# Values estimated by a neural network (not first-principles results)

* Sc(0001)/Sr-terminated orthorhombic perovskite-type SrHfO₃(010): ML-r2SCAN+rVV10 with HSE06 band edges electron Schottky barrier 1.03 eV
* La₈MgSb₁₀Ru (Amm2, orthorhombic): ML-DFT (r2SCAN) predicted band-gap energy 0.00 eV
* TiNbSn (P6₃/mmc, hexagonal): ML-DFT (r2SCAN) E_f -0.28 eV per atom
* amorphous In₆Si₄₆B₄₈: ML-DFT (r2SCAN) (remark: a learned potential made the glass; the modulus is about 15% above a fully relaxed glass's) Young's modulus E 118 GPa
* V(110)/delafossite-type PdCoO₂(01−11): ML-r2SCAN+rVV10 (remark: this method failed a lab check) interfacial work of separation 4.71 J m⁻²
* CaY₄TiRe₆N₁₄ (Cmm2, orthorhombic), neutral N monovacancy, N-rich limit: ML-DFT (r2SCAN) formation energy E_f 1.16 eV
* Bi₄FeO₉ (P2/c, monoclinic): ML-hybrid DFT (HSE06) electronic dielectric constant 6.47
* LaCuTe₂ (R-3m, rhombohedral), Te vacancy (V_Te) diffusion, ion charge: -2, path: the easiest: ML-r2SCAN+rVV10 on a learned potential's paths migration barrier 1.34 eV
* AgNbO3/LaLuO3 on Ba0.5Ca0.5SnO3(001): an ML model of a dielectric-dependent hybrid + spin-orbit coupling (remark: this method failed a lab check) band offset CBM(LaLuO₃) − CBM(AgNbO₃) 3.95 eV
* TiTa₈ (I4/mmm, tetragonal), (110) surface: ML-DFT (r2SCAN) WF 4.81 eV
* strontium sulfide (SrS) (Fm-3m, cubic), Sr vacancy (V_Sr) diffusion, ion charge: 2, path: the easiest: ML-r2SCAN on a learned potential's paths migration barrier 1.91 eV
* amorphous (HfO₂)₀.₇₁₈(Na₂O)₀.₂₀₅(Al₂O₃)₀.₀₇₇: ML-r2SCAN with HSE06's shift (remark: a learned potential made the glass; this method failed a lab check) predicted optical gap E_opt from Tauc extrapolation 5.54 eV